{"formula": "BiIn2GaS6", "sg": "P21/m, No. 11", "case": "Si-on-Ga substitution (Si_Ga)", "xc": "ML-r2SCAN+rVV10 with HSE06 band edges", "remark": "further charges may be stable", "transition level above valence band (+1/0) [eV]": 2.60}
{"formula": "GaB26As27", "sg": "I-4m2, No. 119", "case": "Ce-on-Ga substitution (Ce_Ga)", "xc": "ML-r2SCAN with HSE06 band edges", "remark": "further charges may be stable", "transition level above valence band (+1/0) [eV]": 0.47}
{"formula": "AgZnInTe3", "sg": "Cm", "case": "Sn on In's site", "xc": "ML-hybrid DFT (HSE06)", "remark": "further charges may be stable", "transition level above valence band (+1/0) [eV]": 0.72}
{"formula": "MgGeN2", "sg": "I-42d, No. 122", "case": "Ni-on-Mg substitution (Ni_Mg)", "xc": "ML-r2SCAN with HSE06 band edges", "remark": "further charges may be stable", "transition level above valence band (+1/0) [eV]": 1.19}
{"formula": "RbBaSnNbO6", "sg": "P63mc", "case": "interstitial H", "xc": "ML-DD-RSH-CAM", "remark": "further charges may be stable", "transition level above valence band (+1/0) [eV]": 4.77}
{"formula": "Cu2InAlTe4", "sg": "I-4, No. 82", "case": "Fe-on-Cu substitution (Fe_Cu)", "xc": "ML-hybrid DFT (HSE06)", "remark": "further charges may be stable", "transition level above valence band (+1/0) [eV]": 0.73}
{"formula": "MoSe2", "sg": "R3m", "case": "Re on Mo's site", "xc": "ML-r2SCAN+rVV10 with HSE06 band edges", "remark": "further charges may be stable", "transition level above valence band (+1/0) [eV]": 1.06}
{"formula": "Rb5KBr6", "sg": "C2/m, No. 12", "case": "interstitial Br (Br_i)", "xc": "ML-hybrid DFT (HSE06)", "remark": "further charges may be stable", "transition level above valence band (+1/0) [eV]": 1.45}
{"formula": "SrZnPF", "sg": "P4/nmm, No. 129", "case": "Pd-on-Sr substitution (Pd_Sr)", "xc": "ML-hybrid DFT (HSE06)", "remark": "further charges may be stable", "transition level above valence band (+1/0) [eV]": 0.11}
{"formula": "AgCd2AlS4", "sg": "I-42m", "case": "In on Cd's site", "xc": "ML-r2SCAN with HSE06 band edges", "remark": "further charges may be stable", "transition level above valence band (+1/0) [eV]": 2.42}
{"formula": "Ba3(BO3)P", "sg": "P63/mmc, No. 194", "case": "Ge-on-P substitution (Ge_P)", "xc": "ML-hybrid DFT (HSE06)", "remark": "further charges may be stable", "transition level above valence band (+1/0) [eV]": 0.57}
{"formula": "F2Se", "sg": "P63mc, No. 186", "case": "Cl-on-Se substitution (Cl_Se)", "xc": "ML-r2SCAN+rVV10 with HSE06 band edges", "remark": "further charges may be stable", "transition level above valence band (+1/0) [eV]": 1.39}